ML estimates for known or invented materials (not calculations).

Within ML-r²SCAN+rVV10 shifted to the HSE06 gap, C11H13N3O9Sr in P-1, #2 is found to have an Abbe's number of 23.9.
Bi4Sc5Te in Immm, #71 was studied in ML-r²SCAN+rVV10, where its bulk-to-shear modulus ratio equals 1.68.
La(001) on KBr(110) (rock salt structure) was studied in ML-r²SCAN+rVV10, where its interfacial spacing d equals 3.05 Å.
Ni4Sn in I4/mmm, #139 was studied in ML-r2SCAN meta-GGA, where its ρλ equals 9.2 ×10⁻¹⁶ Ω m².
BiGdO3 in Pnma, #62 (300 K) was studied in ML-r2SCAN meta-GGA, where its c-axis phonon thermal conductivity kph equals 3.44 W m⁻¹ K⁻¹.
Within ML-r²SCAN+rVV10 with HSE06 band edges, a Cr(Sc) center in ScAsS3 in Pnma, #62 (in the growth limit that most favours this defect) (remark: further charges may be stable) is found to have a defect formation energy ΔHD,q (q = 0, EF = EV) of 0.30 eV.
ScRh5Au6 in Cm was studied in ML-r2SCAN meta-GGA, where its product of resistivity and electron mean free path along the most favourable axis equals 12.3 ×10⁻¹⁶ Ω m².
Within ML-r2SCAN meta-GGA, LuLi3As2 in P-3m1, #164 is found to have a transverse elastic wave velocity vt of 3.03 km s⁻¹.